Within ML-r2SCAN+rVV10, F1 Ta1 Ti1 [Cm, monoclinic] is found to have a formation energy of -1.6 eV/atom. Within ML-HSE06 hybrid DFT, Au3 Bi1 O3 [C2/m, monoclinic] is found to have an estimated band gap of 0.2 eV. Within ML-r2SCAN meta-GGA, Ir2 Mg6 Pd1 [P-3m1, trigonal] is found to have a shear modulus of 45 GPa. Sc0.54Si0.46OxNy glass (N/(N+O) = 0.39) was studied in an ML model of a learned potential, where its density equals 3.4 g/cm³. Within ML-r2SCAN meta-GGA, La2Mg4AgAu [Amm2] is found to have a plasma frequency of 3.0 eV. Within ML-HSE06+D3, B1 Li1 O2 [R-3c, rhombohedral] is found to have a formation energy of -2.5 eV/atom. the (010) Be2 Cd1 S3 surface [Fdd2, orthorhombic] (from the bulk band edges) was studied in ML-r2SCAN meta-GGA, where its ionization potential equals 6.3 eV. In31 Mo1 P36 Si3 [R-3, rhombohedral] was studied in ML-r2SCAN+rVV10, where its bulk modulus equals 72 GPa. Within ML-r2SCAN meta-GGA, the (010) surface of Ag2GeTe3 [Pnma] is found to have an ionization potential of 5.0 eV. the (0001) Ag8 Cu12 Mg2 S10 Tl3 surface [R-3m, rhombohedral] was studied in ML-r2SCAN meta-GGA, where its work function equals 4.3 eV. Ni5 Te4 [I4/m, tetragonal] was studied in ML-r2SCAN+rVV10, where its bulk modulus equals 80 GPa. Within ML-r2SCAN meta-GGA, Al2 Be1 N4 Si1 [Pc, monoclinic] (remark: without LO-TO splitting) is found to have a highest zone-center phonon of 900 cm-1. Within ML-r2SCAN+rVV10, amorphous Te73Sr15P12 oxide (remark: a learned potential made the glass) is found to have a formation energy of -1.5 eV/atom. Within ML-r2SCAN meta-GGA, L21 SmAg2In is found to have a formation energy of -0.4 eV/atom. Within ML-BEEF-vdW, on RPBE's structures, the (01-15) Al1 Co3 Nb5 Pt2 surface [R-3m, rhombohedral] is found to have an adsorption energy of CO by BEEF-vdW of -2.3 eV. As1 Mn1 Ti1 [Fdd2, orthorhombic] was studied in ML-r2SCAN meta-GGA, where its estimated band gap equals 0.0 eV. Al0.86Ta0.14O1.64 glass was studied in ML-r2SCAN+rVV10 (remark: a learned potential made the glass), where its Young's modulus equals 153 GPa. the (110) Cd1 O10 Pb6 Te1 surface [C222_1, orthorhombic] (from the bulk band edges) was studied in ML-r2SCAN meta-GGA, where its ionization potential equals 5.4 eV. Within ML-r2SCAN meta-GGA, the (001) Ca3 Cu2 La1 Li4 Si6 Sr2 surface [C2/m, monoclinic] is found to have a surface energy of 0.7 J/m2. Within an ML model of a learned potential, Si0.51La0.32Sr0.17O1.67 glass is found to have a density of 4.2 g/cm³. amorphous Si84Mg11Ti5 oxynitride with 33% N was studied in ML-HSE06 hybrid DFT (remark: a learned potential made the glass), where its estimated gap with tail states equals 3.4 eV. Te_i in S1 Te4 Zn5 [Imm2, orthorhombic] was studied in ML-r2SCAN+rVV10 with HSE06 band edges (remark: further charges may be stable), where its transition level above valence band (+1/0) equals 0.2 eV. Se vacancy in BaB2Se6 [Cmce] was studied in ML-HSE06 hybrid DFT (remark: further charges may be stable), where its transition level above valence band (+1/0) equals 0.3 eV. Hf15 Ir1 S32 [P-1, triclinic] was studied in ML-r2SCAN meta-GGA, where its bulk modulus equals 40 GPa. face-centered cubic Al (111)/monoclinic SrSiO3 (10-1) was studied in ML-r2SCAN+rVV10 (remark: this method failed a lab check), where its work of separation equals 0.6 J/m². Ba1 Ce1 Cr1 N4 [P2_1/m, monoclinic] was studied in ML-r2SCAN meta-GGA, where its formation energy equals -1.1 eV/atom. Within ML-r2SCAN+rVV10 with HSE06 band edges, 1L GaSe contacted by Mo (100) (remark: this method failed a lab check) is found to have an electron barrier of 1.6 eV. the (100) Se1 Te2 surface [C2, monoclinic] was studied in ML-r2SCAN+D4, where its surface energy equals 0.2 J/m2. Within ML-r2SCAN meta-GGA, the (001) S3 Sb4 Y1 surface [Pm, monoclinic] is found to have a surface energy of 0.2 J/m2. Within ML-r2SCAN meta-GGA, the (101) surface of LuOI [P4/nmm] is found to have an ionization potential of 5.8 eV. Within ML-HSE06 hybrid DFT, Hf1 N4 Pu2 [Fd-3m, cubic] is found to have an estimated band gap of 1.1 eV. Within ML-r2SCAN meta-GGA, Cu alloyed with F (T = 500 K) is found to have a free energy of segregation to grain boundaries of -1.0 eV.